These calculated values have been blurred a little, so none is exact

approximate DFT-r2SCAN predicts that Cr(i) diffusion in cubic BN (F-43m, No. 216) (zinc-blende, q = +2, unpaired electrons: 2) has a migration barrier in all three dimensions of 1.77 eV.
approximate DFT-r2SCAN gives Ar(i) diffusion in orthorhombic YF3 (Pnma, No. 62) (orthorhombic, q = 0) (remark: In r2SCAN another form that isn't compact lies up to 0.2 eV below the one that the barrier counts from) a migration barrier along [0 1 0] of 0.24 eV.
approximate DFT-HSE06 predicts that Zn(i) diffusion in cubic C (Fd-3m, No. 227) (diamond-cubic, q = 0) (remark: At the lowest form the closed shell isn't the lowest electronic state; In r2SCAN, at the lowest form, the triplet lies only -0.04 eV from the closed shell before it relaxes, and no path was calculated in it) has a migration barrier along [1 0 -1] of 1.66 eV.
approximate DFT-r2SCAN predicts that vacancy-mediated zinc diffusion on the copper sublattice in cubic Cu (Fm-3m, No. 225) (fcc) has a migration barrier in all three dimensions of 0.6 eV.
approximate DFT-r2SCAN gives Sb(i) diffusion in cubic AlAs (F-43m, No. 216) (zinc-blende, q = +1) a migration barrier in all three dimensions of 1.17 eV.
approximate DFT-HSE06 predicts that vacancy-mediated yttrium diffusion on the aluminum sublattice in monoclinic Al2O3 (C2/m, No. 12) (θ-phase, q = -3) has a migration barrier along [0 1 0] of 3 eV.
approximate DFT-r2SCAN predicts that vacancy-mediated germanium diffusion on the silicon sublattice in cubic Si (Fd-3m, No. 227) (diamond-cubic, q = 0) has a migration barrier in all three dimensions of 0.52 eV.
approximate DFT-HSE06 gives Cl migration by the vacancy mechanism in CdTe (F-43m) (zinc-blende, on Te's site, paired with a vacancy of Te, charge +1) (remark: The lowest form's or the saddle's largest moves, in the smaller cell and then in HSE06, add up to over 0.8 Å, so HSE06's value is less sure) a migration barrier in all three dimensions of 1.7 eV.
approximate DFT-HSE06 gives Sb(i) diffusion in monoclinic ordered Hf0.5Zr0.5O2 (Pc, No. 7) (ordered ferroelectric, q = -1) (remark: In r2SCAN a form with the displaced host atom further from the guest, or the host further rearranged, lies up to 0.4 eV below the lowest compact form) a migration barrier along [0 0 1] of 1 eV.
approximate DFT-r2SCAN predicts that Zn(i) diffusion in tetragonal GeO2 (P4_2/mnm, No. 136) (rutile, q = +2) has a migration barrier along [0 0 1] of 0.33 eV.
approximate DFT-r2SCAN predicts that Si(i) diffusion in orthorhombic HfO2 (Pca2_1, No. 29) (polar orthorhombic, q = +4) has a migration barrier along [0 0 1] of 2.01 eV.
approximate DFT-r2SCAN gives Sb migration by the interstitial mechanism in Sc2O3 (Ia-3) (bixbyite, charge +5) (remark: r2SCAN's barrier changed by +0.54 eV from the smaller supercell to the larger, so it may not be converged in the cell's size) a migration barrier in all three dimensions of 3.19 eV.